Crystal & Symmetry & Functional & Surface energy σ [J/m²] \\
\hline
Fe3CuAl2(051) surface & Amm2, #38 & ML-DFT-r2SCAN & 2.0 \\
Sr3InN3(21-30) surface & P6_3/m, #176 & ML-DFT-r2SCAN & 0.8 \\